Estimated by a model fitted to DFT

surrogate HSE06 run on α-Al2O3, selenium in place of one oxygen atom paired with an extra, interstitial copper atom finished: complex binding energy, Se_O(0) + Cu_i(-1) → Se_O–Cu_i(-1) = 0.88 eV
surrogate HSE06 run on polar orthorhombic HfO2, B_Hf-F_O pair finished: binding energy with pair and constituents neutral = 5.37 eV
surrogate HSE06 run on crystalline InGaZnO4, with Ga and Zn ordered in rows, Ge on the Ga sublattice adjacent to substitutional Mg on the Zn site finished: neutral binding energy = 0 eV
ML-HSE06 run on alpha-quartz SiO2 (P3221), Mg_Si-Cu_i complex (remark: shallow levels aren't counted) finished: 0/-1 level, VBM-referenced = 2.83 eV
ML-predicted HSE06 run on silicon, Cl at a site normally held by Si adjacent to an interstitial F atom finished: binding energy evaluated at the conduction band's bottom = 1.75 eV
ML-predicted HSE06 run on ZB GaAs, nearest-neighbor pair of Sr in place of one Ga atom and substitutional B on the Ga sublattice finished: neutral complex dissociation energy = 0.48 eV
ML-estimated HSE06 run on rutile SnO2, nearest-neighbor pair of Te at an O site and Ca at a Sn site (remark: shallow levels aren't counted) finished: ε(-1/-2) referenced to the valence band edge = 2.26 eV
estimated HSE06 run on wurtzite ZnO, Nb on the Zn sublattice paired with an interstitial H atom at nearest-neighbour distance (remark: shallow levels aren't counted) finished: E(+4/+3) − E_VBM = 1.22 eV